formula	symmetry	case	functional	remark	result
KLa5Zr3O14	P212121	-	ML-r²SCAN	-	hole effective mass 9.8 m_0
Ni2In in contact with ZnSe(001)	-	-	ML-r²SCAN with HSE06 band edges	this method failed a lab check	electron Schottky barrier 1.06 eV
CaGaRuO6	P312	-	ML-r²SCAN+U and HSE06	-	electronic contribution to the dielectric constant 6.66
Ir3Ni	R-3m	-	ML-PBEsol+SOC	-	intrinsic resistivity at 300 K 9.1 μΩ·cm
Pd3Cr/a-ZrO2 stack	-	-	ML-r²SCAN	a learned potential made the glass; this method failed a lab check	effective metal work function 4.58 eV
a-Ta-Si-O-N (cation ratio Ta:Si = 63:37, N/(N+O) = 0.34)	-	-	ML-HSE06	a learned potential made the glass	predicted bandgap with tail states 3.23 eV
Mn2HoO4	Pnma	-	ML-r²SCAN+U and HSE06	-	ε(0) 18.4
CdMnO3	Pnma	(012)-oriented surface	ML-r²SCAN+U	-	E_surf 1.32 J/m^2
Pb2SiO6	Pbcn	(130) surface	ML-r²SCAN+rVV10	-	ionization energy 7.25 eV
a-Al-Si-O-N (cation ratio Al:Si = 55:45, N/(N+O) = 0.34)	-	-	an ML model of a learned potential	-	specific mass 2.82 g cm⁻³
Bi(0001) on Zr-ended SrZrO3(101) (orthorhombic perovskite structure)	-	-	ML-r²SCAN+rVV10	this method failed a lab check	W_sep 0.43 J/m^2
a-Fe–B (27 at.% Fe and 73 at.% B, density 1.971 g/cm³)	-	-	ML-r²SCAN	a learned potential made the glass	static relative permittivity ε_r 15.7
a-La–As–Sb–Se (19 at.% La, 12 at.% As, 5 at.% Sb and 64 at.% Se)	-	-	ML-r²SCAN with HSE06's shift	a learned potential made the glass; this method failed a lab check	predicted E_Tauc 1.71 eV
Al0.5625Ga0.4375Sb/In0.5Al0.5As on In0.625Al0.375As(001)	-	-	ML-HSE06+SOC	this method failed a lab check	conduction band lineup (second layer measured from the first layer) -0.49 eV
Ca2HfO4	Pbam	substitutional fluorine on the oxygen site (FO), defect formation energy minimized over growth conditions	ML-r²SCAN with HSE06 band edges	further charges may be stable	formation energy (E_F = E_g/2) -1.08 eV
Bi2InS4	R-3m	-	ML-r²SCAN+rVV10	-	shear modulus of elasticity 13.4 GPa
NaMn2Ru2(PO4)3	F222	-	ML-r²SCAN+U	-	predicted bandgap energy 0.67 eV
LaScO3/Ag0.5K0.5TaO3, (001) orientation, at the in-plane lattice constant of La0.5Bi0.5ScO3	-	-	an ML model of a dielectric-dependent hybrid+SOC	this method failed a lab check	conduction band lineup (second layer measured from the first layer) -2.40 eV
Cs3Ni7	Cmmm	-	ML-PBEsol	-	intrinsic resistivity at 300 K 45.3 μΩ·cm
cubic CeO2(110)/orthorhombic La2TiO5(001), lattice match 2	-	-	ML-r²SCAN+rVV10	this method failed a lab check	W_sep 2.26 J/m^2
CoIr2S4	Fd-3m	sulfur-site vacancy (VS), defect formation energy minimized over growth conditions	ML-r²SCAN+rVV10 with HSE06 band edges	further charges may be stable	formation energy (E_F = E_g/2) 2.27 eV
lanthanum tantalate (LaTaO4)	C2/c	tantalum interstitial (Ta_i)	ML-r²SCAN with HSE06 band edges	further charges may be stable	transition level ε(+/0) measured from the VBM 4.47 eV
Ba3Ta3Al3Te10O5	C2/c	-	ML-r²SCAN	-	electronic contribution to the dielectric constant 6.70
a-Si–As–Te–S (12 at.% Si, 24 at.% As, 25 at.% Te and 39 at.% S)	-	-	ML-r²SCAN+D3	a learned potential made the glass	E_form -0.18 eV atom⁻¹